Machine-learning estimates, not calculations

ML-predicted r2SCAN+rVV10 predicts that P63/mmc Pt2B(0001) on P63/mmc MoSe2(0001) (remark: this method failed a lab check: work of separation) has a work of separation of 0.91 J/m².
ML-predicted r2SCAN+rVV10 gives Pm-3m ScAl3(111) on Fm-3m PbS(100) (remark: this method failed a lab check: work of separation) a work of separation of 1.23 J/m².
ML-predicted r2SCAN+rVV10 predicts that a tetragonal YB4(100)/wurtz-stannite AgCd2GaS4(100) junction (remark: this method failed a lab check: work of separation) has a work of separation of 1.96 J/m².
ML-predicted r2SCAN+rVV10 gives a rhombohedral Y2C(0001)/face-centered cubic Rh(111) junction a work of separation of 4.2 J/m².
ML-predicted r2SCAN+rVV10 gives Pmmn Cu3Sn(021) on Pna21 BiInO3(100) (remark: this method failed a lab check: work of separation) a work of separation of 1.1 J/m².
ML-predicted r2SCAN+rVV10 predicts that P4/nmm SrHBr(001) on P4/nmm BaHfN2(001) has a work of separation of 0.42 J/m².
ML-predicted r2SCAN+rVV10 predicts that a monoclinic SrBi2O4(100)/orthorhombic KAuO2(010) junction has a work of separation of 0.21 J/m².
ML-predicted r2SCAN+rVV10 gives Li(110) bonded to InTaO4(−111) (wolframite type) (remark: this method failed a lab check: a work of adhesion's change between two substrates) a work of separation of 2.51 J/m².
ML-predicted r2SCAN+rVV10 gives I4/mcm Mo2B(101) on Fd-3m HfMo2(110) a work of separation of 6.05 J/m².
ML-predicted r2SCAN+rVV10 predicts that a cubic YMg(100)/cubic Cu3NbSe4(100) junction (remark: this method failed a lab check: work of separation) has a work of separation of 2.21 J/m².
ML-predicted r2SCAN+rVV10 predicts that Fm-3m LaP(100) on P4/nbm BaAl2Te4(100) has a work of separation of 0.31 J/m².
ML-predicted r2SCAN+rVV10 gives a ReO3-type UO3(110)/tetragonal MgSiAs2(101) junction a work of separation of 1.08 J/m².
ML-predicted r2SCAN+rVV10 predicts that a hexagonal Ru(0001)/rhombohedral TlErS2(0001) junction (remark: this method failed a lab check: work of separation) has a work of separation of 0.95 J/m².
ML-predicted r2SCAN+rVV10 gives Fm-3m NaCl(110) on P-3m1 Pr2O3(0001) a work of separation of 0.53 J/m².
ML-predicted r2SCAN+rVV10 gives Fm-3m Co2FeAl(110) on C2/c BiO2(100) (remark: this method failed a lab check: work of separation) a work of separation of 0.76 J/m².
ML-predicted r2SCAN+rVV10 predicts that I-4 Ni3P(100) on Fm-3m HgPo(100) has a work of separation of 1.95 J/m².
ML-predicted r2SCAN+rVV10 predicts that a cubic LaMg(110)/bixbyite Gd2O3(110) junction (remark: this method failed a lab check: work of separation) has a work of separation of 2.1 J/m².
ML-predicted r2SCAN+rVV10 gives a cubic Ir(111)/orthorhombic Ag2SO4(111) junction (remark: this method failed a lab check: work of separation) a work of separation of 1.38 J/m².
ML-predicted r2SCAN+rVV10 predicts that a body-centered cubic W(110)/tetragonal Ta2Si(211) junction has a work of separation of 5.59 J/m².
ML-predicted r2SCAN+rVV10 gives an orthorhombic perovskite NdRhO3(001)/orthorhombic perovskite BaTiO3(010) junction a work of separation of 2.61 J/m².
ML-predicted r2SCAN+rVV10 predicts that a hexagonal CdSe(10-10)/orthorhombic GeS(100) junction has a work of separation of 0.39 J/m².
ML-predicted r2SCAN+rVV10 predicts that Fm-3m Cu(110) on Cmcm CaAg(010) has a work of separation of 2.11 J/m².
ML-predicted r2SCAN+rVV10 predicts that a trigonal Ti2O(01-11)/tetragonal AgInS2(110) junction (remark: this method failed a lab check: work of separation) has a work of separation of 2.23 J/m².
ML-predicted r2SCAN+rVV10 predicts that an orthorhombic SrHfO3(010)/orthorhombic SiSe2(010) junction has a work of separation of 0.4 J/m².
ML-predicted r2SCAN+rVV10 predicts that an α-CaF2(110)/tetragonal Ca4As2O(001) junction has a work of separation of 0.65 J/m².
ML-predicted r2SCAN+rVV10 predicts that Pm-3m TiRe(110) on P63/mmc Cd(10-11) has a work of separation of 2.86 J/m².
ML-predicted r2SCAN+rVV10 gives a trigonal Ta2C(0001)/hexagonal MgB2(10-11) junction a work of separation of 4.29 J/m².
ML-predicted r2SCAN+rVV10 predicts that I4/mcm CuAl2(101) on R-3m Sb2Te3(0001) (remark: this method failed a lab check: work of separation) has a work of separation of 0.63 J/m².
ML-predicted r2SCAN+rVV10 predicts that a cubic HfRu(100)/L12 VRh3(100) junction has a work of separation of 5.1 J/m².
ML-predicted r2SCAN+rVV10 predicts that Fe(110) bonded to B-terminated AlB2(0001) (aluminium diboride type) (remark: this method has passed no lab check, and failed one on pairs that react) has a work of separation of 4.35 J/m².
ML-predicted r2SCAN+rVV10 predicts that an orthorhombic perovskite KNbO3(100)/rhombohedral NaTmS2(10-14) junction has a work of separation of 0.46 J/m².
ML-predicted r2SCAN+rVV10 predicts that a tetragonal CoGa3(100)/cubic CoSi(100) junction has a work of separation of 2.73 J/m².